According to ML-r2SCAN, NiLi4Si2S7 [No. 1] (at 300 K) has a thermal diffusivity α (lattice only) of 2.45 mm²/s.
At the ML-r²SCAN+U level, KBaCrF6 [P321] (at 300 K) shows a thermal diffusivity α (lattice only) of 0.46 mm²/s.
According to ML-r²SCAN+rVV10, HfMo2O8 [P1] (at 300 K) has a thermal diffusivity α (lattice only) of 0.84 mm²/s.
At the ML-r2SCAN level, cadmium metatantalate [No. 136] (at 300 K) shows a thermal diffusivity α (lattice only) of 1.99 mm²/s.